Surrogate-model predictions

## polar orthorhombic HfO2, extra, interstitial O atom beside a Mg_Hf substitution
ML-predicted HSE06 results
binding energy associated with Mg_Hf(0) + O_i(+1) → Mg_Hf–O_i(+1): 1.76 eV

## θ-Al2O3, nearest-neighbour pair of a single La atom replacing Al and one Hf atom in place of a host Al atom
estimated HSE06 results
binding energy (positive if they attract) (between neutral defects): 0.35 eV

## silicon, Ag_Si-N_Si complex
estimated HSE06 results
charge-neutral pair binding energy: 1.88 eV

## 2H-WSe2, Nb_W-F_i complex
surrogate HSE06 results
binding energy (positive if they attract) (Nb_W(-1) + F_i(-1) + h⁺ → Nb_W–F_i(-1)): 0.01 eV

## litharge-type SnO, Fe on Sn's site next to P on Sn's site
ML-estimated HSE06 results
charge-neutral pair binding energy: 0.22 eV

## ZnS, vacancy-assisted N on S sites (with V_S) [+1], zinc-blende
surrogate HSE06 results
migration barrier: 2.01 eV

## rock-salt ZrN, Cr_Zr-V_Zr pair
ML-predicted r2SCAN results
migration barrier: 3.71 eV

## HfZrO4 [Pc], Ga on Zr's site next to Te on O's site, an ordered alloy
ML-predicted HSE06 results
defect-pair binding energy for Ga_Zr(-1) + Te_O(+2) → Ga_Zr–Te_O(+1): 1.8 eV

## zinc-blende ZnTe, Be at an interstitial site adjacent to Cd occupying one Zn site
ML-estimated HSE06 results
binding energy (positive if they attract) (Cd_Zn(0) + Be_i(0) → Cd_Zn–Be_i(0)): 0.18 eV

## wurtzite GaN, nearest-neighbor pair of interstitial nitrogen and tungsten in place of one gallium atom
estimated HSE06 results
remark: shallow levels aren't counted
transition level below conduction band (+1/0): 0.81 eV

## hexagonal La2O3 [P-3m1], complex of Na replacing a La atom and interstitial O
ML-HSE06 results
complex binding energy, Na_La(-2) + O_i(-2) → Na_La–O_i(-4): -0.1 eV

## c-In2O3, nearest-neighbor pair of a nitrogen interstitial and niobium in place of one indium atom
ML-predicted HSE06 results
remark: shallow levels aren't counted
location of ε(+4/+3) above the valence band edge: 0.41 eV

## SiGe, ordered as zinc blende (the real alloy is random), vacancy of Si next to interstitial Cr
ML-predicted HSE06 results
binding energy (positive if they attract) (v_Si(-1) + Cr_i(+1) → v_Si–Cr_i(0)): 2.04 eV

## 4H-SiC, complex of the Pt-on-Si substitution and As occupying one C site at nearest-neighbour separation
ML-HSE06 results
binding energy (positive if they attract) (between neutral defects): 2.75 eV

## β-Ga2O3, hafnium in place of one gallium atom paired with niobium replacing a gallium atom
ML-estimated HSE06 results
remark: shallow levels aren't counted
location of ε(+3/+2) above the valence band edge: 2.45 eV

## β-Si3N4 [P63/m], Ge on Si's site next to P on Si's site
surrogate HSE06 results
remark: shallow levels aren't counted
thermodynamic charge transition level (-3/-5) from the valence band: 5.65 eV

## CaF2 [Fm-3m], Ga interstitial in charge state -1, fluorite-type
surrogate r2SCAN results
diffusion barrier: 0.77 eV

## CuAu-type InGaAs2, nearest-neighbor pair of a Ni atom at an interstitial site and a Be atom occupying a Ga site, an ordered alloy
estimated HSE06 results
energy lowering upon pairing, Be_Ga(-1) + Ni_i(+1) → Be_Ga–Ni_i(0): 0.54 eV

## monoclinic ZrO2, La_Zr-W_Zr pair
ML-HSE06 results
remark: shallow levels aren't counted
transition level above valence band (+2/+1): 0.44 eV

## orthorhombic Si2N2O, nearest-neighbour pair of Li substituting for Si and Se on the N sublattice
estimated HSE06 results
binding energy evaluated at the valence band's top: 1.44 eV

## wurtzite AlN [P63mc], Be on Al's site next to Na on Al's site
estimated HSE06 results
pair binding energy for a Fermi level at mid-gap: -0.94 eV

## Nb [Im-3m], Ga migration by the vacancy mechanism, bcc, on Nb's site, paired with a vacancy of Nb
ML-r2SCAN results
long-range migration barrier: 0.98 eV

## cubic Y2O3 [Ia-3], Cl on O's site next to Hf on Y's site
ML-HSE06 results
remark: shallow levels aren't counted
E(+2/+1) − E_VBM: 4.54 eV

## 2H-WS2, Al on W's site next to a vacancy of S
ML-estimated HSE06 results
remark: shallow levels aren't counted
E_C − ε(-2/-3): 0.42 eV

## rhombohedral YOF, +1 state of mobile interstitial Na
surrogate r2SCAN results
rate-limiting migration barrier: 1.96 eV

## α-quartz SiO2, Y on Si's site next to interstitial Na
ML-HSE06 results
remark: shallow levels aren't counted
+1/0 ionization level above the VBM: 1.23 eV

## zinc-blende GaAs, Re occupying one Ga site next to C at a site normally held by As
surrogate HSE06 results
binding energy (positive if they attract) (C_As(-1) + Re_Ga(+1) → C_As–Re_Ga(0)): 0.34 eV

## TiSi2 [Fddd], Co_Si with a neighbouring V_Si, C54
ML-predicted r2SCAN results
migration energy: 1.36 eV

## crystalline InGaZnO4, with Ga and Zn ordered in rows, one Zn atom in place of a host Ga atom as a nearest neighbour of Lu on the Ga sublattice
ML-estimated HSE06 results
charge-neutral pair binding energy: 0.15 eV

## germanium, Ti_Ge substitution paired with Zn in place of one Ge atom
ML-estimated HSE06 results
pair binding energy for a Fermi level at the valence band's top: 0.24 eV

## cubic diamond (C), Ge_C-Li_i pair
ML-estimated HSE06 results
binding energy of the pair in charge state +1: 0.27 eV

## c-BAs, complex of nitrogen substituting for arsenic and substitutional scandium on the boron sublattice
ML-predicted HSE06 results
Fermi-level-dependent binding energy at mid-gap: 1.22 eV